We used a machine-learned model to estimate what the named method would give for every value below; these are not calculations or measurements. Some random noise has been added.

The complex binding energy (sum of the two neutral formation energies minus that of the neutral pair) that ML-predicted HSE06 assigns to the 1NN complex of the Ru interstitial with an interstitial B atom in SiGe, ordered as zinc blende (the real alloy is random) is about 1.8 eV.
For the pair binding energy (neutral charge states, negative if unbound) of the Co_i defect adjacent to Sc at an interstitial site in Si, ML-predicted HSE06 yields 1.59 eV.
Density functional theory with ML-predicted HSE06 puts the capture energy (drop in energy on adding one neutral interstitial to the neutral cluster) for the defect in germanium made by adding a single Fe interstitial to a monovacancy with three Be substituted in its first shell at 2.0 eV.
Density functional theory with ML-predicted HSE06 puts the pairing energy (isolated neutral defects minus neutral pair, positive if bound) for one Mg atom in place of a host Ge atom directly beside As at a site normally held by Ge in Ge (Fd-3m) at 1.6 eV.
For the complex formed when an extra Ni atom between lattice sites joins a vacant site bordered by four Be in substitutional positions in silicon, the interstitial detachment energy (cost of moving the added interstitial far from the cluster, all species neutral) at the ML-predicted HSE06 level of theory is about 1.8 eV.
For a system consisting of a complex of the H-on-Ge substitution and Co at a site normally held by Ge at nearest-neighbour separation in Ge (Fd-3m) (remark: all defects neutral), the ML-predicted HSE06 defect-pair binding energy is 1.4 eV.
Density functional theory with ML-predicted HSE06 puts the binding energy (energy released when two neutral defects form a neutral pair) for Cl on the Ge sublattice and a substitutional Pt atom side by side in Ge at 1.5 eV.
[ML-predicted HSE06] The interstitial trapping energy (energy before capture minus energy after, neutral charge states throughout) for the vacancy-dopant cluster Mg3V in Si (Fd-3m) after capturing the B_i defect is 2.94 eV.
The ML-predicted HSE06 number for the defect-pair binding energy of the Hf_Ge substitutional defect with the Se-on-Ge substitution as its nearest neighbour in Ge (Fd-3m) (remark: all defects neutral) is 1.5 eV.
ML-predicted HSE06 pair stabilization energy (energy saved by combining two neutral defects into a neutral complex) for a complex of the P-on-Ge substitution and an interstitial Mn atom at nearest-neighbour separation in SiGe (F-43m): 0.7 eV.
In ML-predicted HSE06, the neutral complex binding energy associated with one In atom in place of a host Ge atom immediately neighbouring an interstitial Ag atom in Ge is 1.16 eV.
